Surrogate-model predictions

{"formula": "β-Si3N4", "case": "migration of the Cr interstitial, neutral charge state", "xc": "ML-predicted HSE06", "migration barrier [eV]": 0.35}
{"formula": "SiC", "sg": "P63mc", "case": "Mo migration by the interstitial mechanism, 4H, charge +2", "xc": "ML-estimated r2SCAN", "migration barrier [eV]": 3.07}
{"formula": "wurtzite ZnO", "sg": "P63mc", "case": "P on O's site next to interstitial Cr", "xc": "surrogate HSE06", "remark": "shallow levels aren't counted", "transition level (+4/+3) above E_v [eV]": 0}
{"formula": "diamond cubic Si", "sg": "Fd-3m", "case": "Ag on Si's site next to interstitial Mn", "xc": "ML-estimated HSE06", "pair binding energy (Ag(Si)⁻¹ + Mn(i)⁺¹ → (Ag(Si)-Mn(i))⁰, positive if bound) [eV]": 1.86}
{"formula": "c-In2O3", "case": "(C(i) + Mo(In)) complex", "xc": "estimated HSE06", "pair binding energy (Fermi level at the host's own trapped hole's level, positive if bound) [eV]": -4.36}
{"formula": "wurtzite AlN", "case": "(Mo(Al) + Ca(Al)) complex", "xc": "estimated HSE06", "remark": "shallow levels aren't counted", "double donor level (+2/+1) below E_c [eV]": 4.09}
{"formula": "cubic diamond (C)", "case": "(W(C) + S(C)) complex", "xc": "estimated HSE06", "pair binding energy (S(C)⁰ + W(C)⁰ → (S(C)-W(C))⁰, positive if bound) [eV]": 2.73}
{"formula": "periclase (MgO)", "case": "(P(O) + Lu(Mg)) complex", "xc": "ML-estimated HSE06", "pair binding energy (neutral defects, positive if bound) [eV]": 4.3}
{"formula": "ferroelectric orthorhombic HfO2", "case": "(Mg(Hf) + Li(Hf)) complex", "xc": "ML-HSE06", "pair binding energy (Li(Hf)⁰ + Mg(Hf)⁻¹ → (Li(Hf)-Mg(Hf))⁻¹, positive if bound) [eV]": 1.5}
{"formula": "hexagonal La2O3", "sg": "P-3m1", "case": "vacancy of La next to interstitial Co", "xc": "ML-estimated HSE06", "remark": "shallow levels aren't counted", "triple acceptor level (−2/−3) below E_c [eV]": 0.75}
{"formula": "beta-Ga2O3", "sg": "C2/m", "case": "vacancy of Ga next to interstitial Cu", "xc": "estimated HSE06", "remark": "shallow levels aren't counted", "donor level (+1/0) above E_v [eV]": 1.15}
{"formula": "garnet Y3Al5O12", "case": "migration of the Cu interstitial, neutral charge state", "xc": "ML-predicted HSE06", "migration barrier [eV]": 0.35}
{"formula": "ZB GaAs", "case": "(Se(As) + F(As)) complex", "xc": "surrogate HSE06", "pair binding energy (neutral defects, positive if bound) [eV]": 0.48}
{"formula": "monoclinic ordered Hf0.5Zr0.5O2", "sg": "#7", "case": "(Sc(Hf) + O(Zr)) complex, ordered arrangement of the alloy atoms", "xc": "estimated HSE06", "remark": "shallow levels aren't counted", "donor level (+1/0) above E_v [eV]": 1.39}
{"formula": "alpha-SnO", "sg": "P4/nmm", "case": "Na on Sn's site next to Ta on Sn's site", "xc": "ML-HSE06", "pair binding energy (Na(Sn)⁻¹ + Ta(Sn)⁺¹ → (Na(Sn)-Ta(Sn))⁰, positive if bound) [eV]": 0.31}
{"formula": "B3 AlAs", "case": "(Te(As) + Mn(Al)) complex", "xc": "ML-HSE06", "remark": "shallow levels aren't counted", "donor level (+1/0) above E_v [eV]": 0.53}